Estimated by a model fitted to DFT

[ML-estimated hybrid DFT (HSE06)] h-BN (P63/mmc), As on N's site next to Fe on B's site (remark: shallow levels aren't counted): transition level below conduction band (0/-1) = 1.95 eV